Crystal; Space group; Functional; Interband ε2 (3 eV)
RhPdBi; P4/nmm; ML-r2SCAN; 13.2